Machine-learning estimates, not calculations

estimated r2SCAN+rVV10 predicts that rhombohedral Ti$_{5}$Al$_{2}$C$_{3}$(0001) grown on orthorhombic TlI(010) (remark: this method failed a lab check: work of separation) has an interfacial work of separation of 1.34 J/m2.
estimated r2SCAN+rVV10 predicts that C2/m Sr2Ru3O10(100) on Fd-3m C(110) (remark: this method failed a lab check: work of separation) has an interfacial work of separation of 0.51 J/m2.
estimated r2SCAN+rVV10 predicts that C15 ZrW$_{2}$(110) grown on monoclinic Pt$_{5}$Se$_{4}$(001) has an interfacial work of separation of 3.19 J/m2.
estimated r2SCAN+rVV10 predicts that cubic DyH$_{2}$(111) grown on rhombohedral LaCuO$_{2}$(11$\bar{2}$0) (remark: this method failed a lab check: work of separation) has an interfacial work of separation of 1.02 J/m2.
estimated r2SCAN+rVV10 predicts that orthorhombic LaRh(010) grown on cubic Na$_{2}$Se(110) (remark: this method failed a lab check: work of separation) has an interfacial work of separation of 0.59 J/m2.
estimated r2SCAN+rVV10 gives cubic Fe(110) grown on cubic Sr$_{3}$SnO(110) an interfacial work of separation of 1.42 J/m2.
estimated r2SCAN+rVV10 predicts that NaF(110) with a Fe(110) overlayer (remark: this method failed a lab check: a work of adhesion's change between two substrates) has an interfacial work of separation of 0.81 J/m2.
estimated r2SCAN+rVV10 gives Ca(111) on NbC(001) (rock salt structure) (remark: this method has passed no lab check, and failed one on pairs that react) an interfacial work of separation of 1.88 J/m2.